These calculated values have been blurred a little, so none is exact

compound, space group, system, theory, remark, result
zincblende GaP, -, complex formed by O incorporated on the P sublattice and O incorporated on the P sublattice, approximate hybrid DFT (HSE06), the host may rearrange around O_P–O_P(0), transition level below conduction band (0/-2) 0.43 eV
Ga1 In1 O4 Zn1, "P2/m, No. 10", "complex formed by Al incorporated on the Zn sublattice and Sn incorporated on the Ga sublattice, an ordered alloy", approximate hybrid DFT (HSE06), at or just beyond a band edge in HSE06, transition level below conduction band (+2/0) 0.06 eV
o-HfO2, "Pca21, No. 29", Y incorporated on the Hf sublattice, approximate hybrid DFT (HSE06), the host may rearrange around Y_Hf(+1), transition level below conduction band (+1/0) 5.67 eV
β-Si3N4, -, Si vacancy, approximate hybrid DFT (HSE06), v_Si(-4) may not be converged; v_Si can rearrange into a lower defect, transition level below conduction band (-3/-4) 2.3 eV
beta-Ga2O3, -, complex formed by Be incorporated on the Ga sublattice and Ti incorporated on the Ga sublattice, approximate hybrid DFT (HSE06), the host may rearrange around Be_Ga–Ti_Ga(+2), transition level below conduction band (+2/+1) 3.91 eV